Estimated by a model fitted to DFT

P4/mmm MnIr(112) on R-3m NaTmS2(10-14)
functional: ML-r2SCAN+rVV10
remark: this method failed a lab check: work of separation
work of separation: 1.83 J m-2

Pnma PtSi(100) on R-3m TlErS2(0001)
functional: ML-r2SCAN+rVV10
remark: this method failed a lab check: work of separation
work of separation: 0.45 J m-2